- Zn2MnF6 (space group R3): ML-r2SCAN+U hole mass 9.3 m_e
- AgTlI2 (space group P3_112): ML-r2SCAN+rVV10 hole mass 1.12 m_e
- La(OH)2Br (space group P2_1/m): ML-r²SCAN hole mass 1.51 m_e
- ZnFe2O(SeO4)2 (space group Pnma): ML-r2SCAN+U hole mass 12.4 m_e
- PbInMoCl6 (space group P312): ML-r2SCAN+U+rVV10 hole mass 1.43 m_e
- Rb2TlTaSe4 (space group I-42m): ML-r2SCAN+rVV10 hole mass 1.20 m_e
- K2Y2B2TeO10 (space group P2_1/c): ML-r²SCAN hole mass 14.4 m_e
- Li4Be2OsSi6O18·2H2O (space group C2/c): ML-r²SCAN hole mass 15.0 m_e
- C16H12BClN2 (space group Cmmm): ML-r2SCAN+rVV10 hole mass 4.7 m_e
- Rb3InAs2 (space group Ibam): ML-r2SCAN+rVV10 hole mass 1.79 m_e
- Na2Ca3Pd3O16 (space group Cm): ML-r²SCAN hole mass 10.0 m_e
- BaNi(SeO4)2 (space group R-3): ML-r2SCAN+U hole mass 5.1 m_e
- CaMg2O4 (space group P-1): ML-r2SCAN+U hole mass 3.22 m_e
- CuTa13O33 (space group C2/m): ML-r²SCAN hole mass 11.8 m_e
- Cs8Ca4Mn2Fe4O19 (space group P21): ML-r2SCAN+U hole mass 23.0 m_e
- C9H13PO6Se (space group P2_1): ML-r2SCAN+rVV10 hole mass 6.4 m_e
- Tl9Fe6H8Br16 (space group P21): ML-r2SCAN+rVV10 hole mass 22.7 m_e
- CsYCu2OI4 (space group P2/m): ML-r²SCAN hole mass 2.61 m_e
- La2BeAl2O7 (space group Pnma): ML-r²SCAN hole mass 3.03 m_e
- Ba2La2Si4O13 (space group P-1): ML-r²SCAN hole mass 12.2 m_e
- Cs2KTaSe4 (space group P4/mmm): ML-r2SCAN+rVV10 hole mass 1.38 m_e
- BiInO3 (bismuth indate) (space group Imm2): ML-r2SCAN+rVV10 hole mass 2.41 m_e
- Cr2GeO4 (space group P3): ML-r2SCAN+U hole mass 5.2 m_e
- Ag2InAlSeS3 (space group P1): ML-r²SCAN hole mass 1.22 m_e